{"compound": "orthorhombic Hg2SrF6", "space_group": "Cmce", "method": "ML-r2SCAN meta-GGA", "crystal density [g/cc]": 7.36}